Estimates, from a fitted model

compound | ML-estimated energy gap [eV]
Zn2.18Cd0.82P2, 1.1
Sb7O5I9.9Br1.1, 1.9
cobalt metaborate (CoB2O4), 4.2
Hg3RuS4Cl (P63mc), 2.0
Ta2LiB3S10, 2.0
SrK4B2O6, 4.9
Ba1.5Ca1.5N2, 1.6
LiTa3Bi4S12, 1.1
Mg0.8Ca0.2O, 7.1
Cs1.94Rb0.06TeBr6, 2.2
Pr0.01Nd3.99Se3O4, 1.9
Nb2Gd9H6Br3O29, 3.9
WCuCo2V2O11, 2.0
MnP2O4, 4.5
Nd0.2Pr3.8NS3Cl3 (P63mc, No. 186), 3.2
Ag3Sm2CsS5, 2.2
AsClHg3Se4, 2.2
Nd3Mg0.5SiO0.08S6.92, 2.7
Ga0.87Al0.13S (P-6m2), 2.7
BaNbO1.9Se0.1N, 1.7
MgFeO3, 1.2
Sr2GeAs2, 0.79
Al0.72Ga0.28Sb, 1.3
Zn3SrS4, 3.3
ZrBr2.009I0.861, 1.1
CaW0.83Mo0.17O4, 4.4
La5S9P2Cl3, 3.1
Zn0.3Cd0.7Te, 1.7
Cs2Pb3Br6Cl2, 3.5
Pd3S7.52P2O0.48, 2.1
Fe2S2AgTe, 0.54
Cs3Ta3B2O12 (P-62m, No. 189), 4.1